# Properties predicted by machine learning for possibly hypothetical materials

Task: estimate the ML-r2SCAN+rVV10 result for Ba2La3Zr3Se12 (Cm).
Answer: shear modulus 24.1 GPa

Q: What does ML-r²SCAN give for Sm4Y2Si2S3O10 (I41/amd, tetragonal)?
A: The hole mass is 2.47 m_e.

Task: estimate the ML-r2SCAN+rVV10 on a learned potential's paths result for Se migration by the vacancy mechanism in KV3Se3 (P21/m) (charge: -2, path: the easiest).
Answer: migration barrier 1.15 eV

Task: estimate the ML-r2SCAN+rVV10 result for a (11-26) slab of VCo2Po6O2 (R-3c, rhombohedral).
Answer: surface energy 0.43 J/m2

Task: estimate the ML-r²SCAN result for U4Tc7Si6 (Im-3m, cubic).
Answer: energy of formation -0.60 eV/atom

Task: estimate the ML-r2SCAN+rVV10 with HSE06 band edges result for hexagonal CaAgP(10-10) on a germanium dioxide (10-10) (P3221) substrate.
Answer: valence offset (film less substrate) 4.53 eV

Q: What does ML-r2SCAN+rVV10 with HSE06 band edges give for tetragonal Nb3Si2(110) deposited on cubic Ca3SnO(110) (remark: this method failed a lab check)?
A: The electron barrier is 0.51 eV.

Q: What does ML-r²SCAN give for LaZnInAl2 (Imm2, orthorhombic)?
A: The shear modulus is 41.6 GPa.